Rough figures, taken from calculations and perturbed at random

HfZrO4 [Pc], F on O's site next to a vacancy of Hf, an ordered alloy; approximate DFT-HSE06 (remark: F_O–v_Hf(+1) can rearrange into a lower defect; the host may rearrange around F_O–v_Hf(+1); F_O–v_Hf can rearrange into a lower defect; v_Hf(0) can rearrange into a lower defect; the host may rearrange around v_Hf(0); v_Hf can rearrange into a lower defect); complex binding energy for F_O[+] + V_Hf[0] -> (F_O-V_Hf)[+] (> 0 is attractive): 0.25 eV
rutile GeO2 [P42/mnm], F on O's site next to Sb on Ge's site; approximate DFT-HSE06; complex binding energy for Fermi level at the conduction band minimum (> 0 is attractive): -0.04 eV
ZrSiO4 [I4_1/amd, No. 141], Al_Si–V_O center; approximate DFT-HSE06; complex binding energy for Al_Si[-] + V_O[2+] -> (Al_Si-V_O)[+] (> 0 is attractive): 0.56 eV
4H-SiC, C_Si–H_i center; approximate DFT-HSE06; complex binding energy for Fermi level in the middle of the gap (> 0 is attractive): 1.27 eV
InGaZnO4 [P2/m, No. 10], N_O–V_Ga center, compositionally ordered alloy; approximate DFT-HSE06 (remark: the host may rearrange around N_O–v_Ga(+2); the host may rearrange around N_O(+2); the host may rearrange around v_Ga(0); v_Ga can rearrange into a lower defect); complex binding energy for N_O[2+] + V_Ga[0] -> (N_O-V_Ga)[2+] (> 0 is attractive): 5.95 eV
cubic Sc2O3 [Ia-3], vacancy of O next to a vacancy of O; approximate DFT-HSE06; complex binding energy for V_O[0] + V_O[+] -> (V_O-V_O)[+] (> 0 is attractive): 0.41 eV
baddeleyite-type HfO2, Nb_Hf–O_i center; approximate DFT-HSE06; complex binding energy for Nb_Hf[+] + O_i[2-] -> (Nb_Hf-O_i)[-] (> 0 is attractive): 0.6 eV
α-Al2O3 [R-3c], C on O's site next to Mg on Al's site; approximate DFT-HSE06 (remark: the host may rearrange around C_O–Mg_Al(+3); C_O(+4) may not be converged); complex binding energy for C_O[4+] + Mg_Al[-] -> (C_O-Mg_Al)[3+] (> 0 is attractive): 2.59 eV
monoclinic ZrO2 [P2_1/c, No. 14], Cl_O–V_O center; approximate DFT-HSE06; complex binding energy for neutral defects (> 0 is attractive): 0.19 eV
zinc-blende GaP [F-43m], Si on Ga's site next to Zn on Ga's site; approximate DFT-HSE06; complex binding energy for Fermi level at the conduction band minimum (> 0 is attractive): 0.78 eV
wurtzite ZnO [P6_3mc, No. 186], Ga_Zn–Sn_Zn center; approximate DFT-HSE06; complex binding energy for Fermi level at the valence band maximum (> 0 is attractive): -0.89 eV
h-BN [P63/mmc], vacancy of B next to interstitial H; approximate DFT-HSE06 (remark: v_B can rearrange into a lower defect); complex binding energy for Fermi level in the middle of the gap (> 0 is attractive): 4.56 eV
alpha-quartz SiO2 [P3221], Ge on Si's site next to Mg on Si's site; approximate DFT-HSE06; complex binding energy for Ge_Si[0] + Mg_Si[-] -> (Ge_Si-Mg_Si)[-] (> 0 is attractive): 0.17 eV
bixbyite In2O3 [Ia-3], W on In's site next to a vacancy of In; approximate DFT-HSE06 (remark: the host may rearrange around W_In–v_In(+3)); complex binding energy for W_In[3+] + V_In[0] -> (W_In-V_In)[3+] (> 0 is attractive): 1.12 eV
zircon-type HfSiO4, P_Si–H_i center; approximate DFT-HSE06 (remark: the host may rearrange around P_Si–H_i(-6); some electrons of P_Si–H_i(-6) may be the host's own; P_Si–H_i(-6) may not be converged; some electrons of P_Si(-5) may be the host's own; P_Si(-5) may not be converged); complex binding energy for P_Si[5-] + H_i[-] -> (P_Si-H_i)[6-] (> 0 is attractive): -0.18 eV
ZB GaAs, N_As–N_As center; approximate DFT-HSE06; complex binding energy for N_As[0] + N_As[0] -> (N_As-N_As)[0] (> 0 is attractive): 0.07 eV